Surrogate-model predictions for materials that may not exist (not simulated directly)

ML-DFT (r2SCAN) run on Li5MgCoIr3 in Pm finished: elastic modulus c11 = 169 GPa
ML-r²SCAN+rVV10 shifted to the HSE06 gap run on monoclinic Mg3Rb3Ge2I6Br7 in No. 4 finished: ideal solar cell efficiency for a 0.5 μm thick absorber with direct absorption only = 1.3 %
ML-r²SCAN with spin–orbit coupling run on orthorhombic C5H4N4O in No. 72 finished: VB spin splitting = 0.00 meV
ML-r²SCAN shifted to the HSE06 gap run on triclinic Rh2Na18RaS6O31 in No. 2 finished: estimated energy difference ΔE (absorption onset minus band gap) = 0.379 eV
ML-DFT (r2SCAN) run on Dy6Y9Ir5O5 in P21/m (remark: 4f moments left out) finished: degree of spin polarization of the current = 1 %
ML-DFT (r2SCAN) run on orthorhombic Al5Ir2Zr in No. 71 finished: density = 7.81 g/cm3
ML-r²SCAN+rVV10 run on P-4m2 AlGaAs2(001) [zincblende (100)] on Pm-3m SrTiO3(100) finished: dipole potential step across the interface = 0.63 eV
ML-r²SCAN+rVV10 run on HfSe3 in Cmcm finished: E_coh = 4.86 eV per atom
ML-r²SCAN shifted to the HSE06 gap run on orthorhombic Ti5CaO11 in No. 62 finished: direct absorption edge (α = 1 μm⁻¹) = 4.47 eV
ML-r²SCAN+rVV10 run on Rb3AsS4 in Pnma, at 300 K finished: median phonon lifetime (heat-carrying modes) = 4.14 ps
ML-DFT (r2SCAN) run on orthorhombic Ga4Ag in No. 69 finished: imaginary part of the interband dielectric function at 0.5 eV = 114
ML-DFT (r2SCAN) run on tetragonal SnLi2F6 in No. 136 finished: estimated derivative of the smallest direct gap with respect to ln V = -2.13 eV